Estimates, from a fitted model

For each compound: ML-estimated bulk modulus [GPa]; ML-estimated enthalpy of formation [eV/atom]; ML-estimated thermal conductivity [W/(m K)]; ML-estimated volume per atom [Å³]; ML-estimated melting point T_m [kelvins]
Pb₂Pt₃O₈ 121 -0.8 4.81 13.79 1371
Ni₂Ge (dinickel germanide) 178 -0.31 22.0 11.61 1310
CeCoAs5 98 -0.60 2.57 19.21 1403
CoTi₂Cs₇F₁₇ 27.9 -3.2 0.83 19.50 903
Mo3Ga7 148 -0.18 4.36 15.57 1437
I4/mcm Ce2Pt 55 -0.8 3.31 27.4 1413
R-3m S0.4B0.6 62 -0.52 59 12.42 1485
TiF (titanium monofluoride) 85 -2.1 5.9 12.57 1446